According to ML-r2SCAN+rVV10 with HSE06 band edges, Pm-3m PrCd(110) on F-43m TiNiSn(110) (remark: this method failed a lab check; 4f levels left out) has a φ_Bn of 0.07 eV.